Surrogate-model predictions

4H-SiC, Mo_C-H_i complex
functional: ML-HSE06
remark: shallow levels aren't counted
ε(+1/0) referenced to the valence band edge: 2.13 eV

monoclinic ZrO2 (space group P21/c), Ca on Zr's site next to interstitial Mn
functional: surrogate HSE06
remark: shallow levels aren't counted
0/-1 thermodynamic level (from VBM): 3.22 eV